Approximate values from a learned model for known or invented materials (not calculations):

ML-r2SCAN+rVV10 with HSE06 band edges run on ML TiS3 supported on Ni(111) (remark: this method failed a lab check) finished: Schottky barrier to the conduction band = 0.19 eV